ML estimates (not simulated directly):

Calculations on As19Sb47Te25S9 glass (at.%) with ML-r2SCAN (remark: a learned potential made the glass) yield a static dielectric constant ε0 of 40.0.
Calculations on the Al2SiO5(001)/Mo(110) interface with ML-r2SCAN+rVV10 (remark: this method failed a lab check) yield a separation work of 1.35 J/m^2.
Calculations on a (101) slab of Fe2Au2Ba (No. 139) with ML-PBEsol yield a work function of 2.89 eV.
Calculations on BiGa2OF7 (Imm2) with ML-r2SCAN yield an incompressibility of 64 GPa.